Read every value below as a machine-learned estimate of what the stated method would give, not as a calculation or measurement. Some random noise has been added.

The segregation energy per dopant atom for the Te-on-Si substitution placed at the Ti3Au-on-Si(001) interface (remark: an idealized interface), according to ML-estimated r2SCAN, is -2.1 eV.
For the Ga2PV cluster in Si, we find the ML-estimated HSE06 total binding energy (neutral cluster relative to all its separate neutral parts, positive if bound) to be 4.3 eV.
With the ML-estimated HSE06 functional, the association energy (energy released on pairing, with all species neutral) for a defect pair in zinc-blende CdTe with a single As atom replacing Te next to Sr on the Cd sublattice works out to 0.23 eV.
If you need the defect binding energy (pair and separate parts all uncharged, positive means bound) for a vacancy on the Ge sublattice and the Pt-on-Ge substitution in adjacent positions in the SiGe lattice, ML-estimated HSE06 gives about 1.93 eV.
If ML-estimated HSE06 is used for an extra S atom between lattice sites next to one La atom in place of a host Ge atom in GeO2 (P3121), the resulting pair binding energy (energy of the isolated neutral defects minus that of the neutral pair) is 2.9 eV.
Estimated relaxed separation energy per unit area for the interface between W(110) and rhombohedral perovskite-type LaAlO3(10-14) containing 12.3 atoms of N per square nanometre (remark: this method failed a lab check: a work of adhesion's change between two substrates) (ML-estimated r2SCAN+rVV10): 0.70 J/m2.
Method: ML-estimated HSE06; property: pair dissociation energy (energy needed to split the neutral pair into isolated neutral defects); structure: silicon with a substitutional Be atom sitting right next to the F_i defect; value: about 2.2 eV.
Q: What is the ML-estimated r2SCAN separation energy per unit area (after relaxation, impurity kept on the side that minimizes the energy) for the interface between NiAl(110) and MoB(110) (α-MoB structure) containing P impurities at 6.3e14 cm⁻² (remark: not checked against measurements)? A: 1.7 J/m².
This section concerns silicon containing the Ti_i defect attached to the vacancy-dopant cluster S2V (remark: all defects neutral), whose binding energy of the added interstitial in ML-estimated HSE06 is about 2.0 eV.
For one Te atom in place of a host Si atom sitting between the Ca film and the Si(110) surface (remark: an idealized interface), the ML-estimated r2SCAN interfacial dopant segregation energy is -4.31 eV.
ML-estimated HSE06 | the O_C substitutional defect and Fe substituting for C side by side in diamond (remark: all defects neutral) | binding energy | 4.97 eV
The relaxed separation energy per unit area for a film of CuPd(110) on delafossite-type PdCoO2(01-12) with 7.7 F atoms per square nanometre at the interface (remark: not checked against measurements), according to ML-estimated r2SCAN, is about 1.03 J/m2.
If ML-estimated r2SCAN is used for the Ag(001)/TiN(110) (rock salt structure) boundary decorated with an amount of C equivalent to 1 ML (remark: not checked against measurements), the resulting relaxed work of adhesion is 1.36 J/m².
According to ML-estimated r2SCAN+rVV10, the relaxed work of separation (cost per unit area of detaching the film, with the impurity on the more favourable face) for the Cu(111)-on-rutile-type RuO2(100) interface carrying S at a coverage of 0.20 ML (remark: this method has passed no lab check, and failed one on pairs that react) equals about 1.0 J/m².
We consider Hf at an interstitial site and Ca substituting for La side by side in LaAlO3, for which the ML-estimated HSE06 defect binding energy (pair and separate parts all uncharged, positive means bound) is 6.29 eV.
